Estimates, from a fitted model

Columns: ML-estimated band gap [electron-volts]; ML-estimated thermal conductivity [W/(cm K)]; ML-estimated bulk modulus [GPa]; ML-estimated volume per atom [Å^3]
GaCuSe0.8S1.2 [I-42d]: 2.11 0.038 82 19.89
BiSc2AgO5: 2.91 0.017 115 13.46
Ba3CaSn2O8: 4.23 0.029 122 15.46
Ba0.85Sr0.15SnS2: 2.22 0.008 35.0 28.4
CsZr0.8W1.2O6: 3.69 0.018 68 16.92
CsBa1.98Sr0.02Nb3O10: 3.27 0.015 87 15.36
Cu2Y2Ba2Se2O5: 1.91 0.019 85 17.30
Hg2Li3SbO6: 2.94 0.021 88 11.75
WTaRbS6: 1.65 0.014 20.0 25.4
MgNi2O3: 3.84 0.16 176 9.20
Bi2Al12Zr3Se12O15: 2.13 0.018 63 18.66
Cu2ZnSn0.96Ge0.04S4: 1.53 0.041 72 20.0
CdNa2GeO4 [R-3]: 3.70 0.041 66 14.35
Tb4TiSe3.9Te0.1O4: 0.23 0.016 82 19.20
Ti4TeO7: 0.97 0.031 83 13.63
SnEuK2S4 [R3c]: 2.23 0.011 25.7 27.8
K3Ta3Ge2O13: 4.17 0.018 108 14.17
HgZnTe1.2S0.8: 0.88 0.0074 55 27.0
AgSbSe3 [P4_2/mnm]: 0.88 0.0052 38.4 24.7
Zn0.82Ga0.18S: 3.42 0.063 75 20.0
BaGaBiO4: 3.29 0.015 59 17.21
Ga0.6In0.4As0.28Sb0.72: 0.44 0.043 58 28.9
Yb2CaSe4: 1.91 0.016 59 26.3
Na5Os0.98Nb0.02O6: 0.97 0.028 56 11.92
HgLi2B9IO19: 3.53 0.029 64 10.76
SnAg2MgSe4: 1.53 0.0067 44.1 26.7
NdRbSiS4: 3.58 0.010 26.5 26.1
SmAl0.6Fe0.4O3: 2.58 0.039 194 11.07
Na3Sb0.96As0.04: 1.08 0.017 21.4 29.3
Ca4In2Te2S5: 2.31 0.011 43.4 26.0
Sr0.999Sm0.001ClI [Pnma]: 5.77 0.0074 31.3 32.1
Ba0.92Sr0.08Be2As2 [P-3m1]: 1.00 0.039 62 20.3